Estimates, from a fitted model

For each compound: ML-estimated bulk modulus B [gigapascals]; ML-estimated volume per atom [Å³]; ML-estimated formation enthalpy [eV/atom]; ML-estimated modulus of rigidity [GPa]; ML-estimated elastic modulus E [GPa]
Ir0.17Ru0.83: 320 13.6 -0.02 196 489
Ti3FeC: 170 13.3 -0.53 91 233